Ca2NF (Fd-3m)
functional: ML-DFT-r2SCAN
valence-band hole effective mass: 8.6 m₀

Sc3Ca2Sb4 (P21/c)
functional: ML-DFT-r2SCAN
G: 34.6 GPa

AuBe on amorphous Al2O3
functional: ML-DFT-r2SCAN
remark: a learned potential made the glass; this method failed a lab check
effective work function: 4.06 eV

crystalline Ti3Ag/a-Al2O3 interface
functional: ML-DFT-r2SCAN
remark: a learned potential made the glass; this method failed a lab check
effective work function: 3.75 eV

β-Al0.25In0.5Ga1.25O3/β-AlGaO3 heterojunction, pseudomorphic on β-Ga2O3(−201)
functional: an ML model of a dielectric-dependent hybrid + spin-orbit coupling
remark: this method failed a lab check
conduction band offset (β-AlGaO3 relative to β-Al0.25In0.5Ga1.25O3): 0.88 eV

ordered Mg0.125Zn0.875Te (C2)
functional: ML-DFT-HSE06
predicted energy gap: 2.33 eV

AlMn3Zr2 (Pmc21)
functional: ML-DFT-r2SCAN
plasma energy: 1.48 eV

FeTa2B3O12 (R3m)
functional: ML-r2SCAN+U
valence-band hole effective mass: 3.01 m₀

Cu4Zr8Ba (I4/mmm), (001) face
functional: ML-RPBE
RPBE-calculated hydrogen adsorption energy ΔE_H*: -0.53 eV

Sn5Ni3Pr2 (P63/mmc)
functional: ML-DFT-r2SCAN
E_form: -0.54 eV atom⁻¹

Ru2Cu6Al4NbY4 (Cmm2)
functional: ML-DFT-r2SCAN
E_form: -0.41 eV atom⁻¹

ZrRb3F8 (I-42m)
functional: ML-PBEsol+U
electronic part of the relative permittivity (ε_el): 2.45